# Neural-network predictions for materials that may not exist (not calculations)

* Sr6HfO8 (strontium hafnium oxide) (Fm-3m), (110) surface, from the bulk band edges: ML-DFT-r2SCAN CBM depth below vacuum -0.18 eV
* Cd2CoVO6 (cadmium cobalt vanadium oxide) (P21/c), (11-2) surface, from the bulk band edges: ML-r²SCAN+U CBM depth below vacuum 5.07 eV
* Sr2CaMoO6 (P21/c), (001) surface, from the bulk band edges: ML-DFT-r2SCAN CBM depth below vacuum 2.65 eV
* Al8BiAs7 (F-43m), (110) surface, from the bulk band edges: ML-DFT-r2SCAN CBM depth below vacuum 4.09 eV
* Rb6GaSb3 (rubidium gallium antimonide) (P21/m), (100) surface, from the bulk band edges: ML-DFT-HSE06 CBM depth below vacuum 0.96 eV
* AtH11Sr5(0001) surface (P63/mmc), from the bulk band edges: ML-DFT-r2SCAN CBM depth below vacuum 1.93 eV
* IrTaO4 (P-1), (010) surface, from the bulk band edges: ML-DFT-HSE06 CBM depth below vacuum 3.99 eV
* LuY3Ti4O14 (R-3m), (0001) surface, from the bulk band edges: ML-DFT-r2SCAN CBM depth below vacuum 3.17 eV
* CoP3O9 (Pccn), (110) surface, from the bulk band edges: ML-r²SCAN+U CBM depth below vacuum 7.54 eV
* As2Ca2S6(100) surface (P21/c), from the bulk band edges: ML-DFT-HSE06 CBM depth below vacuum 3.22 eV
* Zn3MoO5 (Cmc21), (110) surface, from the bulk band edges: ML-DFT-HSE06 CBM depth below vacuum 3.83 eV
* CoVO4 (cobalt vanadium oxide) (Cmcm), (110) surface, from the bulk band edges: ML-DFT-HSE06 CBM depth below vacuum 6.74 eV